Crystal  Space group  Theory  Density of electronic states at ε_F [per eV per atom]
Ba3 Ir2 Zn4  C2/m  ML-r²SCAN  0.521